KBi [P2_1/c] was studied in ML-r2SCAN+rVV10, where its magnetization M equals 0.000 μ_B/atom.

Sr3LaAl6Co4B8 [Fmmm] was studied in ML-r²SCAN, where its cell volume per atom equals 14.5 Å^3/atom.

NaAlFe4GeC6 [Pmc2_1] was studied in ML-r²SCAN, where its abs(P(EF)) equals 0.8 %.

Within ML-r2SCAN, against HSE06's band edges, nickel in an interstitial position in BaGe3O4 [P-62c] is found to have a trap depth of the deepest defect level, relative to the nearest band edge of 1.29 eV.

Within ML-r²SCAN, Hg3Zn2W2 [Immm] is found to have an interband ε2 at 0.5 eV of 39.5.

a (100)-oriented Ge4Se3 surface [Pnnm] was studied in ML-r2SCAN+rVV10, where its estimated surface bandgap Eg equals 0.50 eV.

Within ML-r²SCAN, V5PdMg4 [Cmc2_1] is found to have a K/G of 2.00.

Pd5IrP [P4/mmm] was studied in ML-r²SCAN, where its transverse sound velocity equals 2.29 km s⁻¹.